According to ML-DFT-r2SCAN, HBO2 (P212121, orthorhombic) has a longitudinal sound speed of 7.80 km/s.